Surrogate-model predictions

Formula	Symmetry	System	Theory	Remark	(-4/-3) CTL above the VBM [eV]
hafnium oxide	Pca2$_{1}$	Co$_{i}$–P$_{Hf}$	estimated HSE06	shallow levels aren't counted	5.42